Rough figures, taken from calculations and perturbed at random.

The approximate r2SCAN functional places the E(solute at interface) − E(solute in bulk Si0.5Ge0.5) for Bi_Ge or Bi_Si at the Si0.5Ge0.5/Si(111) interface (areal density 0.65 × 10¹⁴ cm⁻²) (remark: the alloy is an ordered stand-in) at about 0.00 eV.
For reference, the approximate r2SCAN segregation energy from bulk Ge for substitutional N on the Ge site at the GaAs/Ge(110) interface (areal density 1.46 × 10¹⁴ cm⁻²) is -0.27 eV.
Our approximate HSE06 estimate of the segregation energy from bulk Si for B in place of Ge or Si at the interface of Ge on Si(110) (1.59×10¹⁴ per cm²) is about -0.46 eV.
For the segregation energy from bulk Ge of S in place of Ge or Si at the interface of Si0.5Ge0.5 on Ge(001) (1.55×10¹⁴ per cm²) (remark: the alloy is an ordered stand-in), approximate HSE06 yields about -0.25 eV.
Within approximate r2SCAN, the segregation energy from bulk Si for Sn_Ge or Sn_Si at the Si0.5Ge0.5/Si(110) interface (areal density 0.6 × 10¹⁴ cm⁻²) (remark: the alloy is an ordered stand-in) comes to 0.0 eV.
System: interfacial B occupying Ga or In lattice sites in the In0.25Ga0.75N/GaN(0001) heterostructure (areal density 2.85 × 10¹⁴ cm⁻²); functional: approximate r2SCAN; E(solute at interface) − E(solute in bulk GaN): -0.7 eV.
According to approximate HSE06, the segregation energy from bulk Si for interfacial Cl_i in Si0.75Ge0.25/Si(001) (areal density 1.69 × 10¹⁴ cm⁻²) (remark: the alloy is an ordered stand-in) equals -0.1 eV.
